Machine-learning estimates, not calculations

rutile TiO$_2$, germanium-vacancy pair (Ge$_{\mathrm{Ti}}$–V$_{\mathrm{O}}$)
functional: ML-estimated DFT-HSE06
binding energy (> 0 is attractive) for Fermi level at the host's own trapped hole's level: 0.14 eV

Ge, beryllium-silicon pair (Be$_{\mathrm{Ge}}$–Si$_{\mathrm{Ge}}$)
functional: estimated DFT-HSE06
binding energy (> 0 is attractive) for neutral pair from neutral constituents: -0.11 eV